Machine-learning estimates, not calculations

Within estimated r2SCAN+rVV10, monoclinic Sr2Ru3O10 (10-1)/cubic aluminum phosphide (100) (remark: this method failed a lab check: work of separation) is found to have a work of separation per unit area of 3.14 J/m^2.

Within estimated r2SCAN+rVV10, bcc sodium (100)/tetragonal Nb4N5 (001) is found to have a work of separation per unit area of 0.93 J/m^2.